Estimates for ideal, clean interfaces

We ran ML-r2SCAN+rVV10 on Pmn21 Cu2MgSiSe4(010) on Pnma YCuS2(001) and found that its work of separation is 0.4 J/m².
When the calcium titanate (010)/sodium hydride (100) interface is calculated with ML-r2SCAN+rVV10, the work of separation is 0.9 J/m².
We ran ML-r2SCAN+rVV10 on the Ti2AlN (10-10)/calcium bromide (100) interface (remark: this method failed a lab check: work of separation) and found that its work of separation is 0.4 J/m².
We ran ML-r2SCAN+rVV10 on the tantalum pentoxide (110)–CuZn (110) interface (remark: this method failed a lab check: a work of adhesion's change between two substrates) and found that its work of separation is 0.9 J/m².